Approximate values from a learned model for materials that may not exist:

ML-r2SCAN meta-GGA run on NiAu4Zn5 in #123 finished: reflectance at the dip = 55.9 %
ML-r2SCAN+rVV10 run on MgInTe2 in #166 finished: reflectance at the dip = 30.8 %
ML-r2SCAN meta-GGA run on Ba3MgSc2Pt3 in #12 finished: reflectance at the dip = 30.1 %
ML-r2SCAN meta-GGA run on PdMgRh in #74 finished: reflectance at the dip = 58.9 %
ML-r2SCAN meta-GGA run on Ti3Ga4Al4 in #71 finished: reflectance at the dip = 48.8 %
ML-r2SCAN meta-GGA run on Tb5As4In in #123 finished: reflectance at the dip = 34.7 %
ML-r2SCAN meta-GGA run on Ca2PdIr4Ge3 in #115 finished: reflectance at the dip = 48.8 %
ML-r2SCAN meta-GGA run on Ti2WPt in #123 finished: reflectance at the dip = 51.3 %